Estimated by a model fitted to DFT

monoclinic HfO2, Ba on Hf's site next to interstitial N by ML-predicted HSE06 → energy released by the reaction Ba_Hf(-2) + N_i(-3) → Ba_Hf–N_i(-5) -0.73 eV
4H-SiC, Sc on Si's site next to interstitial H by estimated HSE06 → Fermi-level-dependent binding energy at the valence band's top 1.22 eV
wurtzite GaN, Mg on the Ga site next to a missing Ga atom by ML-predicted HSE06 → binding energy with pair and constituents neutral 1.15 eV
α-quartz SiO2, single F interstitial and the O monovacancy on neighbouring sites by ML-predicted HSE06 → binding energy (Fermi level at mid-gap) 1.92 eV